Properties predicted by machine learning for possibly hypothetical materials (not first-principles results).

Calculations on K2LiCdCl5 (Cmc21, orthorhombic) with ML-r²SCAN+rVV10 shifted to the HSE06 gap yield an ideal solar cell efficiency η (thickness L = 0.5 μm, direct absorption) of 0.0 %.
Calculations on MnPbTeO6 (P-31c, trigonal) with ML-r²SCAN+U shifted to the HSE06 gap yield an ideal solar cell efficiency η (thickness L = 0.5 μm, direct absorption) of 7.8 %.
With ML-r²SCAN+rVV10 shifted to the HSE06 gap, we obtain for Rb2Cu2ThSe4 (C2/m, monoclinic) an ideal solar cell efficiency η (thickness L = 0.5 μm, direct absorption) of 15.9 %.
Calculations on KTlSrBr4 (I4mm, tetragonal) with ML-r²SCAN+rVV10 shifted to the HSE06 gap yield an ideal solar cell efficiency η (thickness L = 0.5 μm, direct absorption) of 0.0 %.
With ML-r²SCAN shifted to the HSE06 gap, we obtain for KVB2O6 (Pmn21) an ideal solar cell efficiency η (thickness L = 0.5 μm, direct absorption) of 0.0 %.
With ML-r²SCAN shifted to the HSE06 gap, we obtain for NaSr2SbO6 (C2/m, monoclinic) an ideal solar cell efficiency η (thickness L = 0.5 μm, direct absorption) of 0.1 %.
Calculations on C6H9O9V3 (P-1, triclinic) with ML-r²SCAN+rVV10 shifted to the HSE06 gap yield an ideal solar cell efficiency η (thickness L = 0.5 μm, direct absorption) of 3.0 %.
With ML-r²SCAN+rVV10 shifted to the HSE06 gap, we obtain for O4H3N3 (Pc, monoclinic) an ideal solar cell efficiency η (thickness L = 0.5 μm, direct absorption) of 0.3 %.
Calculations on AlTaRuO6 (P21/m, monoclinic) with ML-r²SCAN+U shifted to the HSE06 gap yield an ideal solar cell efficiency η (thickness L = 0.5 μm, direct absorption) of 20.0 %.
With ML-r²SCAN shifted to the HSE06 gap, we obtain for RhBiS (Pca21, orthorhombic) an ideal solar cell efficiency η (thickness L = 0.5 μm, direct absorption) of 20.6 %.
With ML-r²SCAN shifted to the HSE06 gap, we obtain for Cu2YPuS4 (P2/m, monoclinic) an ideal solar cell efficiency η (thickness L = 0.5 μm, direct absorption) of 22.0 %.
With ML-r²SCAN shifted to the HSE06 gap, we obtain for RbKHfO3 (Fmmm, orthorhombic) an ideal solar cell efficiency η (thickness L = 0.5 μm, direct absorption) of 0.0 %.
With ML-r²SCAN+rVV10 shifted to the HSE06 gap, we obtain for C5H5FCuN2O3 (C2/c, monoclinic) an ideal solar cell efficiency η (thickness L = 0.5 μm, direct absorption) of 0.0 %.
With ML-r²SCAN+rVV10 shifted to the HSE06 gap, we obtain for Rb3LiCe2S6 (C2/m, monoclinic) an ideal solar cell efficiency η (thickness L = 0.5 μm, direct absorption) of 10.0 %.
Calculations on Ce2SI4 (R-3m) with ML-r²SCAN+U shifted to the HSE06 gap yield an ideal solar cell efficiency η (thickness L = 0.5 μm, direct absorption) of 1.2 %.
Calculations on Sr2Na2F7 (C2/m, monoclinic) with ML-r²SCAN shifted to the HSE06 gap yield an ideal solar cell efficiency η (thickness L = 0.5 μm, direct absorption) of 9.8 %.
With ML-r²SCAN shifted to the HSE06 gap, we obtain for Li2LaIO6 (R-3, rhombohedral) an ideal solar cell efficiency η (thickness L = 0.5 μm, direct absorption) of 0.0 %.
With ML-r²SCAN shifted to the HSE06 gap, we obtain for Rb2Cd3O4 (C2/m, monoclinic) an ideal solar cell efficiency η (thickness L = 0.5 μm, direct absorption) of 19.7 %.
With ML-r²SCAN shifted to the HSE06 gap, we obtain for K2CdTiO4 (Pm, monoclinic) an ideal solar cell efficiency η (thickness L = 0.5 μm, direct absorption) of 0.0 %.
With ML-r²SCAN+rVV10 shifted to the HSE06 gap, we obtain for C16H22PtN4O8 (P-1, triclinic) an ideal solar cell efficiency η (thickness L = 0.5 μm, direct absorption) of 0.7 %.
With ML-r²SCAN+rVV10 shifted to the HSE06 gap, we obtain for KAl(NH2)4 (P4/n, tetragonal) an ideal solar cell efficiency η (thickness L = 0.5 μm, direct absorption) of 0.0 %.
Calculations on C11H12Ge4 (P-1) with ML-r²SCAN+rVV10 shifted to the HSE06 gap yield an ideal solar cell efficiency η (thickness L = 0.5 μm, direct absorption) of 0.5 %.
Calculations on Na3LuV2O8 (P-3m1) with ML-r²SCAN shifted to the HSE06 gap yield an ideal solar cell efficiency η (thickness L = 0.5 μm, direct absorption) of 0.0 %.
Calculations on CaTa2O4 (Pbcm, orthorhombic) with ML-r²SCAN+U shifted to the HSE06 gap yield an ideal solar cell efficiency η (thickness L = 0.5 μm, direct absorption) of 11.5 %.
With ML-r²SCAN shifted to the HSE06 gap, we obtain for LaIO5 (C2/c, monoclinic) an ideal solar cell efficiency η (thickness L = 0.5 μm, direct absorption) of 0.4 %.
Calculations on KHgF3 (Pm-3m) with ML-r²SCAN shifted to the HSE06 gap yield an ideal solar cell efficiency η (thickness L = 0.5 μm, direct absorption) of 0.0 %.
With ML-r²SCAN+rVV10 shifted to the HSE06 gap, we obtain for C12H10Mn2N4Cu10 (P1, triclinic) an ideal solar cell efficiency η (thickness L = 0.5 μm, direct absorption) of 13.5 %.
Calculations on K7BaGdI9F3 (Cmm2, orthorhombic) with ML-r²SCAN+rVV10 shifted to the HSE06 gap yield an ideal solar cell efficiency η (thickness L = 0.5 μm, direct absorption) of 0.0 %.
With ML-r²SCAN shifted to the HSE06 gap, we obtain for Sr5Ta4O15 (P-3m1, trigonal) an ideal solar cell efficiency η (thickness L = 0.5 μm, direct absorption) of 0.0 %.
Calculations on SrSc2(P2O7)2 (P-1, triclinic) with ML-r²SCAN shifted to the HSE06 gap yield an ideal solar cell efficiency η (thickness L = 0.5 μm, direct absorption) of 0.0 %.
With ML-r²SCAN shifted to the HSE06 gap + SOC, we obtain for Al6MgO4(PO4)4 (P-1, triclinic) an ideal solar cell efficiency η (thickness L = 0.5 μm, direct absorption) of 0.0 %.
With ML-r²SCAN shifted to the HSE06 gap, we obtain for cadmium aluminate (I-42m, tetragonal) an ideal solar cell efficiency η (thickness L = 0.5 μm, direct absorption) of 0.0 %.